Estimates, from a fitted model

The room-temperature ML-estimated modulus of elasticity for HfZrTaNbCoC5 is approximately 375 GPa.